Surrogate-model predictions

surrogate r2SCAN+rVV10 predicts that P6/mmm AlB2(0001) on Im-3m Fe(111) has a work of separation of 4.13 J/m².
surrogate r2SCAN+rVV10 gives Nb3Sn(111) with an Ir(110) overlayer a work of separation of 6.16 J/m².
surrogate r2SCAN+rVV10 gives HoS(100) with a CuAl(001) overlayer a work of separation of 1.77 J/m².
surrogate r2SCAN+rVV10 gives Rh2S3(010) with a B6P(10-11) overlayer a work of separation of 3.02 J/m².